Output of a DFT surrogate for possibly hypothetical materials

compound, functional, remark, result
BaSnO3/YScxIn1−xO3 (x = 0.5) interface on BiSc0.75Lu0.25O3(001), an ML model of a dielectric-dependent hybrid with spin–orbit coupling, this method failed a lab check, valence band offset Ev(BaSnO3) − Ev(YSc0.5In0.5O3) -0.61 eV
LaScO3/CaTiO3 interface on PbHfO3(001), an ML model of a dielectric-dependent hybrid with spin–orbit coupling, this method failed a lab check, valence band offset Ev(LaScO3) − Ev(CaTiO3) -0.27 eV
SrZrO3/YGaxLu1−xO3 (x = 0.25) interface on BaHf0.25Ge0.75O3(001), an ML model of a dielectric-dependent hybrid with spin–orbit coupling, this method failed a lab check, valence band offset Ev(SrZrO3) − Ev(YGa0.25Lu0.75O3) -0.94 eV
Ba0.5Sr0.5TiO3/CaSnO3 on KTaO3(001), an ML model of a dielectric-dependent hybrid with spin–orbit coupling, this method failed a lab check, valence band offset Ev(Ba0.5Sr0.5TiO3) − Ev(CaSnO3) 1.09 eV
SrxPb1−xHfO3 (x = 0.5)/BaZrO3 interface on SrTiO3(001), an ML model of a dielectric-dependent hybrid with spin–orbit coupling, this method failed a lab check, valence band offset Ev(Sr0.5Pb0.5HfO3) − Ev(BaZrO3) 1.25 eV
SrTixGe1−xO3 (x = 0.75)/SrZrO3 interface on Ba0.5Pb0.5Hf0.25Ti0.75O3(001), an ML model of a dielectric-dependent hybrid with spin–orbit coupling, this method failed a lab check, valence band offset Ev(SrTi0.75Ge0.25O3) − Ev(SrZrO3) 0.80 eV
LaGaxSc1−xO3 (x = 0.75)/SrSnO3 interface on LaScO3(001), an ML model of a dielectric-dependent hybrid with spin–orbit coupling, this method failed a lab check, valence band offset Ev(LaGa0.75Sc0.25O3) − Ev(SrSnO3) 0.65 eV
BaxSr1−xHfO3 (x = 0.5)/SrZrO3 interface on LaAl0.5Y0.5O3(001), an ML model of a dielectric-dependent hybrid with spin–orbit coupling, this method failed a lab check, valence band offset Ev(Ba0.5Sr0.5HfO3) − Ev(SrZrO3) 0.06 eV
Ba0.5Pb0.5Ti0.75Ge0.25O3/LaGaO3 interface on La0.5Bi0.5ScO3(001), an ML model of a dielectric-dependent hybrid with spin–orbit coupling, this method failed a lab check, valence band offset Ev(Ba0.5Pb0.5Ti0.75Ge0.25O3) − Ev(LaGaO3) 0.67 eV
β-(AlxGa1−x)2O3 (x = 0.25)/β-Al0.75In0.5Ga0.75O3 interface on β-Al0.5Ga1.5O3(001), an ML model of a dielectric-dependent hybrid with spin–orbit coupling, this method failed a lab check, valence band offset Ev(β-Al0.5Ga1.5O3) − Ev(β-Al0.75In0.5Ga0.75O3) -0.17 eV
β-Al0.75In0.5Ga0.75O3/β-Al1.25In0.25Ga0.5O3 interface on β-Al0.75Ga1.25O3(010), an ML model of a dielectric-dependent hybrid with spin–orbit coupling, this method failed a lab check, valence band offset Ev(β-Al0.75In0.5Ga0.75O3) − Ev(β-Al1.25In0.25Ga0.5O3) 0.23 eV
BaSnxGe1−xO3 (x = 0.75)/Ba0.5Pb0.5Hf0.25Ti0.75O3 interface on SrZrO3(001), an ML model of a dielectric-dependent hybrid with spin–orbit coupling, this method failed a lab check, valence band offset Ev(BaSn0.75Ge0.25O3) − Ev(Ba0.5Pb0.5Hf0.25Ti0.75O3) -0.75 eV